| formula | symmetry | method | refractive index at 589 nm |
|---|---|---|---|
| monoclinic RbSbF4 | C2/c, no. 15 | ML-r2SCAN+rVV10 shifted to the HSE06 gap | 1.61 |
| orthorhombic CdCu3SeO8 | Pnma, no. 62 | ML-r2SCAN+U shifted to the HSE06 gap | 2.90 |